SrZn2(AsO4)2 (P21/c), Zr on O's site
functional: ML-r2SCAN with HSE06 band edges
remark: further charges may be stable
(+1/0) CTL above the VBM: 3.41 eV

Cu2CdGeTe2Se2 (Fmm2), F on Se's site
functional: ML-HSE06 hybrid DFT
remark: further charges may be stable
(+1/0) CTL above the VBM: 0.61 eV

GaSe2 (P1), F on Se's site
functional: ML-r2SCAN+rVV10 with HSE06 band edges
remark: further charges may be stable
(+1/0) CTL above the VBM: 0.59 eV

Se2 Sn1 (No. 164), tin-site hafnium (Hf(Sn))
functional: ML-HSE06 hybrid DFT
remark: further charges may be stable
(+1/0) CTL above the VBM: 0.01 eV

O3 Sn1 Sr1 (No. 140), oxygen-site chlorine (Cl(O))
functional: ML-r2SCAN with HSE06 band edges
remark: further charges may be stable
(+1/0) CTL above the VBM: 3.47 eV

Ga1 In1 P2 (No. 115), gallium-site chromium (Cr(Ga))
functional: ML-HSE06 hybrid DFT
remark: further charges may be stable
(+1/0) CTL above the VBM: 0.09 eV

Al1 In1 P2 (No. 24), missing aluminum atom (v(Al))
functional: ML-r2SCAN with HSE06 band edges
remark: further charges may be stable
(+1/0) CTL above the VBM: 1.20 eV

As2 Ca1 Mg2 (No. 164), arsenic interstitial (As(i))
functional: ML-HSE06 hybrid DFT
remark: further charges may be stable
(+1/0) CTL above the VBM: 0.86 eV

C9H5Ca3 (P21/c), Ca vacancy
functional: ML-DD-RSH-CAM
remark: further charges may be stable
(+1/0) CTL above the VBM: 0.57 eV

N3 W1 Y1 (No. 11), nitrogen-site scandium (Sc(N))
functional: ML-HSE06 hybrid DFT
remark: further charges may be stable
(+1/0) CTL above the VBM: 2.18 eV

Pd1 S6 Sc2 Sn1 (No. 12), sulfur-site phosphorus (P(S))
functional: ML-r2SCAN+rVV10 with HSE06 band edges
remark: further charges may be stable
(+1/0) CTL above the VBM: 0.45 eV

Ge1 P2 Sr5 (No. 19), germanium antisite on the strontium site (Ge(Sr))
functional: ML-HSE06 hybrid DFT
remark: further charges may be stable
(+1/0) CTL above the VBM: 0.35 eV

Be1 O1 (No. 186), oxygen-site nitrogen (N(O))
functional: ML-HSE06 hybrid DFT
remark: further charges may be stable
(+1/0) CTL above the VBM: 1.29 eV

Ba1 O1 (No. 225), barium-site praseodymium (Pr(Ba))
functional: ML-r2SCAN with HSE06 band edges
remark: further charges may be stable; 4f levels left out
(+1/0) CTL above the VBM: 3.30 eV

Ga2 Ge1 Te1 (No. 122), gallium-site silicon (Si(Ga))
functional: ML-HSE06 hybrid DFT
remark: further charges may be stable
(+1/0) CTL above the VBM: 1.09 eV

Ba1 Cu1 Se3 Y1 (No. 63), barium-site lanthanum (La(Ba))
functional: ML-DD-RSH-CAM
remark: further charges may be stable
(+1/0) CTL above the VBM: 2.20 eV